According to ML-r2SCAN, amorphous 29Ta2O5–54.2SiO2–16.8MgO (mol%) (remark: a learned potential made the glass) has a predicted band gap including tail states of 3.81 eV.

At the ML-r2SCAN+D3 level, amorphous As33Ge26S41 (remark: a learned potential made the glass) shows a predicted band gap excluding tail states of 1.65 eV.

At the ML-HSE06 level, a-As31S52Se17 (remark: a learned potential made the glass) shows a predicted band gap excluding tail states of 2.55 eV.

According to ML-HSE06, a-Si10Ga7Te67Se16 (remark: a learned potential made the glass) has a predicted band gap excluding tail states of 1.41 eV.

At the ML-HSE06 level, a-Si0.76Mg0.19Ti0.05O1.25N0.373 (remark: a learned potential made the glass) shows a predicted band gap including tail states of 3.62 eV.

At the ML-r2SCAN+D3 level, a-As48Ge5S47 (remark: a learned potential made the glass) shows a predicted band gap excluding tail states of 1.88 eV.

According to ML-HSE06, amorphous Si55Al41Y4 oxynitride with 17% N (remark: a learned potential made the glass) has a predicted band gap including tail states of 4.75 eV.

At the ML-r2SCAN level, amorphous 52.2In2O3–21.7Sc2O3–26.1SiO2 (mol%) (remark: a learned potential made the glass) shows a predicted band gap including tail states of 3.05 eV.

At the ML-HSE06 level, a-Ga37Ge8Sb38Te17 (remark: a learned potential made the glass) shows a predicted band gap excluding tail states of 1.46 eV.

At the ML-r2SCAN+D3 level, a-Ge22Si28S50 (remark: a learned potential made the glass) shows a predicted band gap excluding tail states of 1.97 eV.

According to ML-r2SCAN, amorphous Sr54Si31Y15 oxide (remark: a learned potential made the glass) has a predicted band gap including tail states of 3.94 eV.

At the ML-HSE06 level, amorphous Sb24Ge10Se66 (remark: a learned potential made the glass) shows a predicted band gap excluding tail states of 1.96 eV.

At the ML-HSE06 level, amorphous Sb67Y33 oxide (remark: a learned potential made the glass) shows a predicted band gap including tail states of 3.89 eV.

According to ML-r2SCAN+D3, a-Sb16Si8Se76 (remark: a learned potential made the glass) has a predicted band gap excluding tail states of 1.33 eV.

At the ML-r2SCAN+D3 level, a-Ga23Se77 (remark: a learned potential made the glass) shows a predicted band gap excluding tail states of 1.31 eV.

According to ML-r2SCAN, amorphous Al82S18 oxynitride with 35% N (remark: a learned potential made the glass) has a predicted band gap including tail states of 3.15 eV.

At the ML-r2SCAN level, amorphous Si56Mg32Al12 oxide (remark: a learned potential made the glass) shows a predicted band gap including tail states of 4.35 eV.

According to ML-HSE06, a-Si0.76Li0.24O1.113N0.351 (remark: a learned potential made the glass) has a predicted band gap including tail states of 4.67 eV.

According to ML-HSE06, amorphous Te9Sb6Se85 (remark: a learned potential made the glass) has a predicted band gap excluding tail states of 1.80 eV.

According to ML-r2SCAN, amorphous Al70Mg30 oxide (remark: a learned potential made the glass) has a predicted band gap including tail states of 3.83 eV.

According to ML-HSE06, a-Ga11Si10Se43Te36 (remark: a learned potential made the glass) has a predicted band gap excluding tail states of 1.64 eV.

According to ML-HSE06, amorphous Si53Y40Ta7 oxynitride with 9% N (remark: a learned potential made the glass) has a predicted band gap including tail states of 4.82 eV.

According to ML-HSE06, amorphous Ge52La48 oxynitride with 36% N (remark: a learned potential made the glass) has a predicted band gap including tail states of 3.71 eV.

At the ML-HSE06 level, a-Si0.82Mg0.18O0.987N0.555 (remark: a learned potential made the glass) shows a predicted band gap including tail states of 4.45 eV.